# Machine-learning estimates for known or invented materials (not calculations)

When RuCu3 (P21) is calculated with ML-r2SCAN meta-GGA, the predicted band gap is 0.00 eV.